# Machine-learning estimates for known or invented materials

When YCa (Pm-3m, #221) is calculated with ML-r²SCAN, the widest phonon gap is 0 cm-1.
We ran ML-r²SCAN on Ba2As2O7 (P-62c) and found that its widest phonon gap is 193 cm-1.
When Cu2CoGeSe4 (Pmn2_1, #31) is calculated with ML-r2SCAN+rVV10, the widest phonon gap is 17 cm-1.
When AgIrF5 (C2/c, #15) is calculated with ML-r²SCAN, the widest phonon gap is 67 cm-1.
When Ba4Ca2MoRuO11 (R-3, #148) is calculated with ML-r²SCAN, the widest phonon gap is 50 cm-1.
When NdNbO4 (P2/c, #13) is calculated with ML-r²SCAN, the widest phonon gap is 10 cm-1.
When LuCu2O4 (C2/c, #15) is calculated with ML-r2SCAN+U, the widest phonon gap is 8 cm-1.
We ran ML-r²SCAN on CsBePO4 (Pna2_1, #33) and found that its widest phonon gap is 205 cm-1.
When Na4CuHgPd2F12 (I4/mmm) is calculated with ML-r²SCAN, the widest phonon gap is 30 cm-1.
When SrGd2PtO5 (P4/mbm, #127) is calculated with ML-r²SCAN, the widest phonon gap is 137 cm-1.
We ran ML-r²SCAN on BaSrSn2Ge2 (C2/m, #12) and found that its widest phonon gap is 16 cm-1.
We ran ML-r²SCAN on SrMn3O4 (Pccn, #56) and found that its widest phonon gap is 5 cm-1.
We ran ML-r²SCAN on BaCN2 (Cmce, #64) and found that its widest phonon gap is 721 cm-1.
We ran ML-r2SCAN+rVV10 on BaLi2TiSe4 (Pm-3m, #221) and found that its widest phonon gap is 93 cm-1.
When NbRu2 (Pnma, #62) is calculated with ML-r²SCAN, the widest phonon gap is 0 cm-1.
We ran ML-r²SCAN on Sr8Ca7CrO16 (Cm, #8) and found that its widest phonon gap is 6 cm-1.
When Cs2Ba6La2Ti9S28 (R3) is calculated with ML-r2SCAN+rVV10, the widest phonon gap is 17 cm-1.
When Rb2Cd2As2SeS7 (P-1) is calculated with ML-r2SCAN+rVV10, the widest phonon gap is 56 cm-1.
We ran ML-r²SCAN on TiNi2 (P63/mmc) and found that its widest phonon gap is 1 cm-1.
We ran ML-r²SCAN on MnAl2Si2 (C2/m, #12) and found that its widest phonon gap is 2 cm-1.
We ran ML-r2SCAN+U on Ce2NiMnO6 (R-3) and found that its widest phonon gap is 3 cm-1.
When LiCuCdGeS4 (P2_1/m, #11) is calculated with ML-r2SCAN+rVV10, the widest phonon gap is 34 cm-1.
When Mg(BF4)3 (P6_3/m, #176) is calculated with ML-r²SCAN, the widest phonon gap is 211 cm-1.
When Gd3Hf3MgV2O18 (P-1, #2) is calculated with ML-r2SCAN+U, the widest phonon gap is 123 cm-1.
We ran ML-r²SCAN on Ca3Pd4As4 (Immm, #71) and found that its widest phonon gap is 10 cm-1.
We ran ML-r²SCAN on Nb2C (P-31m, #162) and found that its widest phonon gap is 251 cm-1.
We ran ML-r²SCAN on Ga2(HPO3)3 (P6_3/m, #176) and found that its widest phonon gap is 1312 cm-1.
When Zr3SbO8 (P1) is calculated with ML-r²SCAN, the widest phonon gap is 6 cm-1.
We ran ML-r²SCAN on Ca2ZnHfS5 (Cmc21) and found that its widest phonon gap is 3 cm-1.
When Sb12O29 (C2/m, #12) is calculated with ML-r²SCAN, the widest phonon gap is 34 cm-1.
When RhVMo2S8 (P2/c, #13) is calculated with ML-r2SCAN+U, the widest phonon gap is 14 cm-1.
We ran ML-r²SCAN on YCu2 (P6/mmm) and found that its widest phonon gap is 8 cm-1.